Surrogate-model predictions

Within ML-estimated HSE06, the Ca_Hf-Mn_i complex in polar orthorhombic HfO2 is found to have an energy released by the reaction Ca_Hf(-2) + Mn_i(0) → Ca_Hf–Mn_i(-2) of 0.33 eV.

Lu migration by the vacancy mechanism in SiC (P63mc) (4H, on Si's site, paired with a vacancy of Si, charge +3) was studied in estimated r2SCAN, where its diffusion barrier equals 4.94 eV.

The nearest-neighbour configuration of substitutional Mo on the Al site and Te on the O sublattice in α-Al2O3 (R-3c) was studied in surrogate HSE06 (remark: shallow levels aren't counted), where its +5/+3 charge-state transition energy above the VBM equals 0.67 eV.